These calculated values have been blurred a little, so none is exact.

Result for the (V$_{La}$–Al$_{La}$) defect complex in hexagonal La$_{2}$O$_{3}$ (remark: Al_La–v_La can rearrange into a lower defect), approximate DFT-HSE06 level, binding energy (positive if they attract) (Fermi level at the conduction band's bottom): about 0.09 eV.
For a vacancy of Al next to interstitial H in zinc-blende AlAs (F-43m) (remark: v_Al–H_i can rearrange into a lower defect; v_Al can rearrange into a lower defect), approximate DFT-r2SCAN gives the binding energy (positive if they attract) (v_Al(-1) + H_i(-1) → v_Al–H_i(-2)) as 2.30 eV.
The table lists the approximate PBE0 binding energy (positive if they attract) (C_O(+2) + La_Zr(-1) → C_O–La_Zr(+1)) for the (La$_{Zr}$–C$_{O}$) defect complex in Hf1 O4 Zr1 (#7, ordered alloy) as about 0.86 eV.
For Mg on Al's site next to Si on Al's site in rhombohedral LaAlO3 (R-3c), the binding energy (positive if they attract) (Mg_Al(0) + Si_Al(+1) → Mg_Al–Si_Al(+1)) at the approximate PBE0 level of theory is about 0.23 eV.
The entry for the (H$_{i}$–N$_{O}$) defect complex in Hf1 O2 (#29) records the approximate PBE0 binding energy (positive if they attract) (N_O(+1) + H_i(+1) → N_O–H_i(+2)) as 0.4 eV.
The approximate PBE0 value of the binding energy (positive if they attract) (Si_Al(+1) + v_O(+2) → Si_Al–v_O(+3)) for the (V$_{O}$–Si$_{Al}$) defect complex in corundum (Al$_{2}$O$_{3}$) (remark: Si_Al–v_O can rearrange into a lower defect) is -0.88 eV.
The short answer is that the approximate DFT-HSE06 binding energy (positive if they attract) (Fermi level at the conduction band's bottom) for the (V$_{In}$–Al$_{Ga}$) defect complex in Ga1 In1 O4 Zn1 (#10, ordered alloy) (remark: Al_Ga–v_In can rearrange into a lower defect) is about -0.27 eV.
Property: binding energy (positive if they attract) (C_N(-1) + O_N(+1) → C_N–O_N(0)); system: C on N's site next to O on N's site in wurtzite AlN (P63mc); approximate DFT-HSE06 value: about 0.60 eV.
